Surrogate-model predictions for real and hypothetical materials.

ML-r2SCAN+rVV10 predicts that Cs4Na2Mg3Ge2Br8F12 in C2/m has a hole mass of 3.7 m_e. ML-r2SCAN meta-GGA predicts that the (112) surface of Y2Pt2Cd in Immm has a work function of 3.53 eV. ML-r2SCAN with HSE06's shift gives glassy tin-gallium-germanium-selenium (27 at.% Sn, 14 at.% Ga, 9 at.% Ge and 50 at.% Se) (remark: a learned potential made the glass; this method failed a lab check) a predicted Tauc gap of 1.01 eV. ML-r2SCAN meta-GGA gives CaAg2HfO4 in C2/c an electronic permittivity of 4.63.